Calculated results with some random noise added

monoclinic hafnium oxide [P21/c, #14], Nb_Hf–S_O complex by approximate HSE06 hybrid DFT (remark: a level of Nb_Hf–S_O may be missing) => binding energy E_b for (Nb_Hf-S_O)[5+] from Nb_Hf[1+] + S_O[4+] (positive = bound) -0.56 eV